Surrogate-model predictions

Crystal	Functional	Ideal work of separation (W_sep) [J/m2]
FePd(101) (P4/mmm)/ZrGe(010) (Pnma)	ML-r2SCAN+rVV10	2.99